Predictions of a model fitted to DFT for possibly hypothetical materials (not first-principles results).

ML-r2SCAN+rVV10 run on tetragonal TiAl₃ (101)/orthorhombic GeS (001) (remark: this method failed a lab check) finished: work of separation = 1.88 J/m²